Calculated results with some random noise added

Crystal	Space group	System	Functional	Remark	Result
rutile TiO2	-	vacancy-mediated Ta_Ti (V_Ti partner) with charge -3	approximate HSE06	-	migration enthalpy (along [0 0 1]) 1.59 eV
zinc-blende BAs	-	vacancy-mediated Sn_B (V_B partner) in charge state -2	approximate r2SCAN	The r2SCAN search in 216 sites also met a path whose top is at only about 3.6 eV	rate-limiting migration barrier (in all three dimensions) 4.15 eV
SrTiO3	I4/mcm	migration of interstitial C, tetragonal, charge +4	approximate r2SCAN	-	activation energy for migration (in all three dimensions) 1.71 eV
GeO2	P3121	nitrogen hopping via vacancies, α-quartz, on O's site, paired with a vacancy of O, charge -1	approximate r2SCAN	At the highest saddle the closed shell isn't the lowest electronic state	rate-limiting migration barrier (in all three dimensions) 3.33 eV
Co	P63/mmc	Nb on the Co site paired with a Co vacancy, hcp	approximate r2SCAN	-	activation energy for migration (in all three dimensions) 0.81 eV
bixbyite Y2O3	-	-2 state of Hf substituting Y and migrating via a Y vacancy	approximate r2SCAN	-	migration energy (in all three dimensions) 3.36 eV
SiO2	P3221	C_O + V_O complex carrying total charge 0, α-quartz, unpaired electrons: 2	approximate HSE06	The r2SCAN search in the smaller supercell gave a path whose top lies 0.2 eV above this path's highest saddle in that same cell	migration barrier (in all three dimensions) 4.53 eV
WS2	-	Mn(i) in the +2 charge state, bulk 2H, unpaired electrons: 5	approximate r2SCAN	-	hopping barrier for long-range diffusion (within the (0 0 1) plane) 0.1 eV